Estimates, from a fitted model

Columns: ML-estimated polycrystalline bulk modulus [gigapascals]; ML-estimated melting point T_m [kelvin]; ML-estimated characteristic Debye temperature [K]; ML-estimated Vickers hardness H_V [GPa]; ML-estimated volume per atom [Å³ per atom]
Ti3Si0.34Ge0.66C2 [P63/mmc] = 176, 2500, 730, 3.20, 12.17
TmTi = 63, 1600, 234, 1.25, 23.5
Ca2Sn0.75Ge0.25 = 35.8, 1600, 267, 2.04, 31.0
Y3Ga4 = 76, 1600, 332, 4.58, 22.4
cubic RuSc2 [Fd-3m] = 108, 1600, 305, 3.59, 19.39
SrCsO2 = 51, 1400, 241, 2.46, 21.2
NiAu2O4 = 117, 1300, 289, 5.9, 11.91
tetragonal SbFe4Pt5 [P4/mmm] = 197, 1500, 257, 3.75, 14.66
MnCo2 = 149, 1700, 431, 3.25, 12.06
InCoO3 = 204, 1800, 467, 11.6, 10.30
Na0.94Zr0.06H = 21.1, 760, 454, 1.04, 14.47
tetragonal Sr(VF6)2 [P-4m2] = 23.1, 550, 277, 2.26, 14.52
Sn3SO9 = 85, 1400, 375, 5.8, 13.15
S16Te3 = 12.0, 470, 175, 0.87, 26.1
YbSn2In = 50.0, 960, 183, 1.24, 25.9
hexagonal Rh2GaC [P6_3/mmc] = 213, 1500, 354, 6.1, 12.26